{"compound": "ZnS0.625Te0.375/Si0.09375Ge0.90625 heterojunction grown on GaAs(001)", "method": "ML-HSE06 + spin-orbit coupling", "remark": "this method failed a lab check", "electron barrier from the first layer into the second [eV]": -0.18}
{"compound": "(11-26)-oriented Ca2Sn3Ge surface", "space_group": "R-3m", "method": "ML-r²SCAN", "work function [eV]": 3.75}
{"compound": "glassy W61Si27Te12 (at.%)", "method": "ML-r²SCAN", "remark": "a learned potential made the glass; the modulus is about 15% above a fully relaxed glass's", "Young's modulus [GPa]": 157}
{"compound": "stannic oxide (SnO2)", "space_group": "Pbca", "system": "(001) face, from the bulk band edges", "method": "ML-r²SCAN", "ionization energy [eV]": 8.40}
{"compound": "N-doped Ru at 550 K", "method": "ML-r²SCAN", "free energy of segregation to grain boundaries [eV]": -1.16}
{"compound": "(101)-oriented CsCo2P2 surface", "space_group": "I4/mmm", "method": "an ML model of the study of adsorption in HSE06+D4 (starting from r2SCAN's structures)", "adsorption energy of H by HSE06+D4 [eV]": -0.38}
{"compound": "Ag2HgGeTe2S2", "space_group": "P1", "method": "ML-r2SCAN+rVV10", "shear modulus [GPa]": 13.3}
{"compound": "SrCa11Mg4Cd3Pt3", "space_group": "Cm", "method": "ML-r²SCAN", "bulk modulus [GPa]": 30.6}
{"compound": "Zn2NI", "space_group": "Pna21", "system": "temperature: 300", "method": "ML-r²SCAN", "mean lattice thermal conductivity with one isotope of each element at 300 K by the Boltzmann equation in r2SCAN [W/(m K)]": 1.21}
{"compound": "Ce2TaRu", "space_group": "P4/mmm", "method": "ML-r²SCAN", "energy of formation [eV/atom]": -0.06}
{"compound": "Ge2SeS", "space_group": "Pmc21", "system": "Al on Ge's site", "method": "ML-r2SCAN+rVV10 with HSE06 band edges", "remark": "further charges may be stable", "transition level above valence band (0/-1) [eV]": 0.89}
{"compound": "Mg4MnTe2O3", "space_group": "R3", "method": "ML-r2SCAN+rVV10", "shear modulus [GPa]": 37.0}
{"compound": "CaMg2As2(10-11)/sodium(111) interface", "method": "ML-r2SCAN+rVV10", "remark": "this method failed a lab check", "work of separation [J/m²]": 0.68}
{"compound": "Sc7Au4P", "space_group": "Cm", "method": "ML-r²SCAN", "bulk modulus [GPa]": 93}
{"compound": "glassy (Lu2O3)0.314(HfO2)0.336(Nb2O5)0.146(TiO2)0.204", "method": "ML-r2SCAN with HSE06's shift", "remark": "a learned potential made the glass; this method failed a lab check", "predicted Tauc gap [eV]": 4.37}
{"compound": "NbV2Sb", "space_group": "P42/mmc", "method": "ML-r2SCAN+rVV10, quasi-harmonic to first order", "mean linear thermal expansion at 300 K by r2SCAN [10⁻⁶/K]": 7.4}